Estimated by a model fitted to DFT

According to ML-r2SCAN+rVV10, zirconium silicate (101) covered by antimony(0001) (remark: this method failed a lab check: a work of adhesion's change between two substrates) has a reversible work per unit area to separate the interface into two free surfaces of 0.4 J m⁻².